# Predictions of a model fitted to DFT for known or invented materials

crystal & theory & remark & work of separation [J/m²] \\
\hline
rhombohedral AlF$_3$(0001) grown on orthorhombic PbO(100) & ML-r2SCAN+rVV10 & this method failed a lab check & 0.13 \\